Rough figures, taken from calculations and perturbed at random.

For 1L-SnS<sub>2</sub>/1L-SnSe (remark: unreliable, as it has next to no gap), the conduction band discontinuity ΔE<sub>c</sub> (positive if higher in SnS<sub>2</sub>) at the approximate r2SCAN+rVV10 with HSE06 band edges level of theory is -0.59 eV.
The approximate r2SCAN+rVV10 with HSE06 band edges functional places the conduction band discontinuity ΔE<sub>c</sub> (positive if higher in Mo<sub>0.5</sub>W<sub>0.5</sub>S<sub>2</sub>) for 1L-Mo<sub>x</sub>W<sub>1−x</sub>S<sub>2</sub> (x = 0.5)/1L-GeSe at about -0.81 eV.
Going by approximate r2SCAN+rVV10 with HSE06 band edges, the conduction band discontinuity ΔE<sub>c</sub> (positive if higher in In<sub>2</sub>Se<sub>3</sub>-up) for 1L-In2Se3-up/1L-SnSe (remark: unreliable, as it has next to no gap) should be about -1.6 eV.
Modelling SnSe2 on CdI2 with approximate r2SCAN+rVV10 with HSE06 band edges, one finds that the conduction band discontinuity ΔE<sub>c</sub> (positive if higher in SnSe<sub>2</sub>) is about -1.7 eV.
Q: What is the approximate r2SCAN+rVV10 with HSE06 band edges conduction band discontinuity ΔE<sub>c</sub> (positive if higher in SnS) for 1L-SnS/1L-ZnPS<sub>3</sub>? A: about 0.15 eV.
Checked the approximate r2SCAN+rVV10 with HSE06 band edges conduction band discontinuity ΔE<sub>c</sub> (positive if higher in PtSeTe) for 1L-PtSeTe/1L-HfSe<sub>2</sub> (remark: unreliable, as it has next to no gap) and got about 0.88 eV.
At the approximate r2SCAN+rVV10 with HSE06 band edges level, the conduction band discontinuity ΔE<sub>c</sub> (positive if higher in Mo<sub>0.25</sub>W<sub>0.75</sub>Te<sub>2</sub>) for 1L-Mo<sub>x</sub>W<sub>1−x</sub>Te<sub>2</sub> (x = 0.25)/1L-WSeS is about 0.29 eV.
We report the approximate r2SCAN+rVV10 with HSE06 band edges conduction band discontinuity ΔE<sub>c</sub> (positive if higher in MgI<sub>2</sub>) for 1L-MgI<sub>2</sub>/1L-WSi<sub>2</sub>N<sub>4</sub> as about 0.9 eV.
For the conduction band discontinuity ΔE<sub>c</sub> (positive if higher in LaOBr) for 1L-LaOBr/1L-CdI<sub>2</sub>, the approximate r2SCAN+rVV10 with HSE06 band edges value is 1.58 eV.
Estimated conduction band discontinuity ΔE<sub>c</sub> (positive if higher in WSeTe) for 1L-WSeTe/1L-PtSe<sub>2</sub> (approximate r2SCAN+rVV10 with HSE06 band edges): 0.39 eV.
Turning to 1L-Mo<sub>x</sub>W<sub>1−x</sub>Te<sub>2</sub> (x = 0.75)/1L-MoTeSe, the approximate r2SCAN+rVV10 with HSE06 band edges conduction band discontinuity ΔE<sub>c</sub> (positive if higher in Mo<sub>0.75</sub>W<sub>0.25</sub>Te<sub>2</sub>) amounts to 0.8 eV.
